Estimates for ideal, clean interfaces

antifluorite diiridium phosphide (111)/cubic zirconium carbide (100) / ML-r2SCAN+rVV10 / separation work: 3.41 J/m2
Fe2P-type palladium silicide (0001)/antifluorite sodium oxide (111) / ML-r2SCAN+rVV10 (remark: this method failed a lab check: work of separation) / separation work: 1.11 J/m2
I4/mmm Gd2BiO2(101) on P-421m BaSe3(001) / ML-r2SCAN+rVV10 (remark: this method failed a lab check: work of separation) / separation work: 1.22 J/m2
hexagonal thulium (0001)/B2 TbZn (110) / ML-r2SCAN+rVV10 / separation work: 2.41 J/m2
cubic tantalum nitride (100)/FeB-type titanium monoboride (101) / ML-r2SCAN+rVV10 / separation work: 4.04 J/m2
hexagonal chromium aluminum carbide (0001)/α-Co2Si (101) / ML-r2SCAN+rVV10 / separation work: 5.38 J/m2
body-centered cubic tungsten (110)/monoclinic PbTi3O7 (100) / ML-r2SCAN+rVV10 (remark: this method failed a lab check: work of separation) / separation work: 1.02 J/m2
P63/mmc Zr(10-11) on Fm-3m Ir(111) / ML-r2SCAN+rVV10 / separation work: 5.67 J/m2
P63/mmc Zr2N2S(0001) on Fm-3m Li2O(111) / ML-r2SCAN+rVV10 / separation work: 0.65 J/m2
indium monoselenide (0001) [P6_3/mmc]/tetragonal copper(I) sulfide (102) / ML-r2SCAN+rVV10 / separation work: 0.44 J/m2
titanium disilicide (010) [Fddd]/orthorhombic CsS (011) / ML-r2SCAN+rVV10 (remark: this method failed a lab check: work of separation) / separation work: 0.39 J/m2
CrB-type nickel monoboride (010)/rhombohedral SrNiF6 (11-20) / ML-r2SCAN+rVV10 (remark: this method failed a lab check: work of separation) / separation work: 1.92 J/m2